Estimates for ideal, clean interfaces

1. ditantalum nitride (0001) [P3̄1m]/SrGeTeO₆(0001) [P312] interface: estimated r2SCAN+rVV10 (remark: this method failed a lab check: work of separation) work of separation (WoS) 0.6 J/m²
2. NdCd(100) [Pm3̄m]/Ru₄Si₃(001) [Pnma] interface: estimated r2SCAN+rVV10 work of separation (WoS) 3.78 J/m²
3. zinc tin arsenide (100) [I4̄2d]/calcium zirconate (010) [Pnma] interface: estimated r2SCAN+rVV10 work of separation (WoS) 1.13 J/m²
4. hafnium digermanide (001) [Cmcm]/zirconium digermanide (001) [Cmcm] interface: estimated r2SCAN+rVV10 work of separation (WoS) 2.98 J/m²
5. P6/mmm AlB2(0001) on Pm-3m MgPd(111): estimated r2SCAN+rVV10 work of separation (WoS) 3 J/m²
6. Fm-3m Rb2PtCl6(100) on I-42m Ag2BaGeS4(001): estimated r2SCAN+rVV10 work of separation (WoS) 0.23 J/m²
7. copper diselenide (010) [Pnnm]/Ti₃Ge(110) [I4̄] interface: estimated r2SCAN+rVV10 work of separation (WoS) 3.06 J/m²
8. AgMg(110) on HfO2(210) (polar orthorhombic hafnia structure): estimated r2SCAN+rVV10 (remark: this method failed a lab check: a work of adhesion's change between two substrates) interfacial cleavage energy 1.32 J/m²